Output of a DFT surrogate for real and hypothetical materials (not first-principles results).

ML-r2SCAN meta-GGA run on Ba4Ti3Ni2CO14 (space group P4/mmm, #123) finished: mean lattice thermal conductivity with one isotope of each element at 300 K by the Boltzmann equation in r2SCAN = 4 W/(m K)
ML-r2SCAN meta-GGA run on Bi8Ga16TeS31 (space group P-1, #2), T/K = 300 finished: isotopically pure lattice thermal conductivity = 1.5 W/(m K)
ML-r²SCAN+rVV10 run on Be3Se2S (space group Fm-3m, #225) finished: mean lattice thermal conductivity with one isotope of each element at 300 K by the Boltzmann equation in r2SCAN = 39 W/(m K)
ML-r²SCAN+rVV10 run on Sr8VSi2At10 (space group P21/c, #14), T/K = 300 finished: isotopically pure lattice thermal conductivity = 0.6 W/(m K)